Output of a DFT surrogate for known or invented materials (not simulated directly):

When SrZr0.5Ti0.5O3/LaGa0.5Sc0.5O3 on PbHfO3(001) is calculated with an ML model of a dielectric-dependent hybrid+SOC (remark: this method failed a lab check), the barrier height for electrons going from the first layer to the second layer is 1.86 eV.
We ran ML-r²SCAN on Al6As14P14Sr3 (space group #2) and found that its ε_s is 15.1.
We ran ML-r²SCAN on Al2CrMoNbO14Ta (space group #164) and found that its high-frequency dielectric constant ε_∞ is 4.11.
We ran ML-r²SCAN with HSE06 band edges on a Gd3Si5/N-terminated diamond(111) Schottky junction (remark: this method failed a lab check; 4f levels left out) and found that its n-type barrier height is 1.85 eV.
When a (2 0 1) slab of Ag2PtS4W (space group #12) is calculated with ML-r²SCAN, the surface energy per unit area is 0.32 J/m².
We ran ML-r²SCAN on the (001) surface of Mg6In5 (space group Cmmm) and found that its WF is 3.90 eV.
We ran ML-r²SCAN on SrCd2AsP (space group P-1) and found that its estimated band gap is 0.92 eV.
When MgAl3GeN5 (space group Pmn21) is calculated with ML-r²SCAN, the estimated band gap is 3.85 eV.
When Ag2BiGaO4 (space group #164) is calculated with ML-r²SCANh, the ε_s is 15.4.
We ran ML-r²SCAN on amorphous silicon aluminum oxynitride (Al/(Si+Al) = 0.25, N/(N+O) = 0.5) (remark: a learned potential made the glass) and found that its ε_s is 7.24.
When Ga5IrMg3Sr (space group #12) is calculated with ML-r²SCAN, the B_0 is 65 GPa.
We ran ML-r²SCAN on Mo2O8RbSc (space group #164) and found that its effective mass of electrons is 1.53 m₀.